Estimates from a network trained on simulations (not simulated directly).

According to ML-HSE06+SOC, MgS0.875Se0.125/Si on GaAs(110) (remark: this method failed a lab check) has a hole barrier from the first layer into the second of -2.21 eV.

According to ML-r²SCAN, a Pt3 Ti5(001) slab (space group I4/mcm, No. 140) has a work function of 4.08 eV.

According to ML-r2SCAN+rVV10 with HSE06 band edges, monolayer PdS2 on HfSiS (remark: this method failed a lab check) has an electron barrier of 0.76 eV.

At the ML-r2SCAN+U level, Ac2 Al1 Fe1 O6 (space group R32, No. 155) shows an estimated band gap of 2.73 eV.

At the ML-r2SCAN+rVV10 level, melt-quenched amorphous Te0.39Sb0.35Se0.26 (remark: a learned potential made the glass) shows a formation energy of -0.07 eV/atom.

According to ML-r²SCAN, a B4 Mn1 Th1(041) slab (space group Pbam, No. 55) has a work function of 3.55 eV.

At the ML-HSE06+SOC level, In0.0625Al0.9375As/In0.4375Al0.5625As0.1875P0.8125 on Ge(110) (remark: this method failed a lab check) shows a hole barrier from the first layer into the second of 0.20 eV.

At the ML-DD-RSH-CAM level, interstitial Ti in Y4TiO4Se4 (space group C2/m) (remark: further charges may be stable) shows a transition level above valence band (+1/0) of 1.40 eV.